Machine-learning estimates, not calculations

zinc-blende GaSb, W_Ga with a neighbouring V_Ga with charge -2 by ML-predicted HSE06 -> hopping barrier for long-range diffusion 2.02 eV
MgO (space group Fm-3m), interstitially diffusing Ti in charge state 0, rock-salt by ML-r2SCAN -> migration barrier 0.55 eV
Ni, F_Ni + V_Ni complex, fcc by estimated r2SCAN -> migration enthalpy 0.98 eV
AlAs (space group F-43m), F substituting As and migrating via a As vacancy [+1], zinc-blende by surrogate HSE06 -> rate-limiting migration barrier 2.63 eV
ZnO, -2 state of the interstitial S atom, wurtzite by ML-HSE06 -> migration enthalpy 1.14 eV
YOF, 0 state of W atom at an interstitial site, rhombohedral by estimated r2SCAN -> migration barrier 1.82 eV
SiC, Ca_C bound to a nearest-neighbour C vacancy in charge state -2, 4H by ML-predicted r2SCAN -> long-range migration barrier 4.16 eV
ZrO2 (space group P42/nmc), interstitially diffusing Ge [+2], tetragonal by ML-predicted HSE06 -> migration barrier 1.79 eV
HfO2 (space group Pca21), P migration by the interstitial mechanism, polar orthorhombic, charge +1 by surrogate r2SCAN -> migration enthalpy 1.08 eV
GaP, Hf interstitial, q = +4, zinc-blende by ML-r2SCAN -> migration enthalpy 2.37 eV
β-Ga2O3, Nb interstitial, q = +3 by ML-HSE06 -> migration barrier 1.32 eV
TaN (space group P-6m2), Cl_N–V_N complex, WC-type by ML-predicted r2SCAN -> long-range migration barrier 4.62 eV
ZrN (space group Fm-3m), B_N bound to a nearest-neighbour N vacancy, rock-salt by ML-predicted r2SCAN -> kinetic barrier to long-range diffusion 3.62 eV
Si2N2O (space group Cmc21), Cr migration by the interstitial mechanism, orthorhombic, charge 0 by ML-predicted HSE06 -> diffusion barrier 0.5 eV
zinc-blende ZnS, Ru atom at an interstitial site in the +1 charge state by ML-estimated r2SCAN -> kinetic barrier to long-range diffusion 0.64 eV
Y3Al5O12, Br(O) diffusing via V(O) [+1], garnet by surrogate r2SCAN -> migration barrier 3.47 eV
ZnSe, vacancy-assisted Ti on Zn sites (with V_Zn) with charge -2, zinc-blende by estimated r2SCAN -> activation energy for migration 1.55 eV
In2O3 (space group Ia-3), C interstitial in the +4 charge state, bixbyite by estimated HSE06 -> diffusion barrier 1.71 eV
WSe2 (space group P63/mmc), 0 state of Hf_int, bulk 2H by surrogate r2SCAN -> rate-limiting migration barrier 1.62 eV
C (space group Fd-3m), Hf_i in charge state +4, diamond-cubic by surrogate HSE06 -> migration energy 2.71 eV
CoSi2 (space group Fm-3m), Sb substituting Co and migrating via a Co vacancy, fluorite-type by ML-estimated r2SCAN -> activation energy for migration 3.06 eV
TiO2 (space group P42/mnm), diffusing Mn interstitials, q = +3, rutile by estimated HSE06 -> migration barrier 1.24 eV
HfZrO4 (space group Pc), interstitial Ta atom with charge +2, ordered ferroelectric by ML-predicted HSE06 -> diffusion barrier 2.44 eV
rock-salt TiN, vacancy-mediated H_N (V_N partner) by ML-predicted r2SCAN -> rate-limiting migration barrier 2.25 eV
CdTe (space group F-43m), migration of interstitial Pd, zinc-blende, charge 0 by estimated HSE06 -> migration energy 0.48 eV
rock-salt TiC, S_Ti–V_Ti pair by surrogate r2SCAN -> migration barrier 4.99 eV
ZnTe (space group F-43m), migration of interstitial Cr, zinc-blende, charge +3 by surrogate r2SCAN -> activation energy for migration 1.15 eV
HfSiO4 (space group I41/amd), N migration by the interstitial mechanism, zircon-type, charge -1 by ML-estimated HSE06 -> activation energy for migration 1.28 eV
In0.5Ga0.5As, with In and Ga in alternate (001) planes (the real alloy is mostly random), interstitial Ru atoms [0] by ML-predicted r2SCAN -> migration enthalpy 0.6 eV
NiSi2, Cu_Si bound to a nearest-neighbour Si vacancy, fluorite-type by estimated r2SCAN -> hopping barrier for long-range diffusion 1.66 eV
Sc2O3, diffusing S interstitials, q = -2, bixbyite by ML-predicted HSE06 -> kinetic barrier to long-range diffusion 1.83 eV
GaN, Te_N–V_N complex, q = -2, wurtzite by ML-HSE06 -> diffusion barrier 4.62 eV